Estimates from a network trained on simulations for possibly hypothetical materials (not calculations).

cubic WV (Fd-3m); ML-r2SCAN; elastic constant (C11): 381 GPa
cubic Pd<sub>21</sub>Sn<sub>2</sub>B<sub>6</sub> (Fm-3m); ML-r2SCAN; elastic constant (C11): 262 GPa
monoclinic Mo<sub>2</sub>MgSi<sub>4</sub>S<sub>12</sub> (C2); ML-r2SCAN+U; elastic constant (C11): 104 GPa
tetragonal FeGeAu<sub>2</sub> (P4mm); ML-r2SCAN; elastic constant (C11): 154 GPa
cubic Rh<sub>6</sub>Hf<sub>2</sub>B (Fm-3m); ML-r2SCAN; elastic constant (C11): 387 GPa
tetragonal BiLa<sub>3</sub>Se<sub>6</sub> (P4/mmm); ML-r2SCAN+rVV10; elastic constant (C11): 94 GPa
monoclinic In<sub>2</sub>CuY<sub>8</sub> (C2/m); ML-r2SCAN; elastic constant (C11): 78 GPa
orthorhombic In<sub>5</sub>AgS<sub>4</sub>Se<sub>4</sub> (P2<sub>1</sub>2<sub>1</sub>2<sub>1</sub>); ML-r2SCAN+rVV10; elastic constant (C11): 47 GPa
tetragonal Sn<sub>4</sub>O (P4/mmm); ML-r2SCAN; elastic constant (C11): 74 GPa
orthorhombic CaMn<sub>2</sub>O<sub>9</sub>P<sub>2</sub> (Pnma); ML-r2SCAN+U; elastic constant (C11): 148 GPa
hexagonal GaMn<sub>2</sub>VN<sub>2</sub> (P6<sub>3</sub>/mmc); ML-r2SCAN; elastic constant (C11): 290 GPa
rhombohedral plutonium ditelluride (R-3m); ML-r2SCAN+rVV10; elastic constant (C11): 65 GPa